Surrogate-model predictions

ML-r2SCAN+rVV10 predicts that Cs2P3(100) with a NbP(103) overlayer (remark: this method failed a lab check: work of separation) has an ideal work of separation of 0.69 J/m^2. ML-r2SCAN+rVV10 gives Bi2TeO6(110) with a NbBO4(110) overlayer an ideal work of separation of 1.3 J/m^2.